# Predictions of a model fitted to DFT for real and hypothetical materials (not first-principles results)

ML-r2SCAN+rVV10 run on Rb₄Mg₂₆V₃Co₃ in R3̄m finished: formation energy = 0.1 eV atom⁻¹
ML-DFT (r2SCAN) run on Ba₄NiSn₈PtAu₆ in P4̄m2 finished: formation energy = -0.6 eV atom⁻¹
ML-r2SCAN+rVV10 run on TiTa₄Se₂S₆ in R3̄ finished: formation energy = -1.3 eV atom⁻¹
ML-r2SCAN+U run on Sr2NiPtO5 in Cmc21 finished: formation energy = -1.9 eV atom⁻¹
ML-DFT (r2SCAN) run on Li₅Ti₂Be₅ in C2/m finished: formation energy = 0.1 eV atom⁻¹
ML-DFT (r2SCAN) run on La4Zr4Ni3H2Pd13 in Cm finished: formation energy = -0.7 eV atom⁻¹
ML-r2SCAN+rVV10 run on LaGdZr₂Ta₂O₁₂ in P2₁/c finished: formation energy = -3.6 eV atom⁻¹
ML-DFT (r2SCAN) run on Cs₂AuSn in I4̄c2 finished: formation energy = -0.3 eV atom⁻¹
ML-r2SCAN+rVV10 run on Na₂₄Er₇GaBr₄₈ in P1̄ finished: formation energy = -1.9 eV atom⁻¹
ML-r2SCAN+rVV10 run on CrCo₉P₂S₁₄ in Fm3̄m finished: formation energy = -0.5 eV atom⁻¹
ML-DFT (r2SCAN) run on K₂PdBr₄F₂ in I4/mmm finished: formation energy = -1.5 eV atom⁻¹
ML-DFT (r2SCAN) run on MnNbV₃Co₃Rh₃ in P4mm finished: formation energy = -0.3 eV atom⁻¹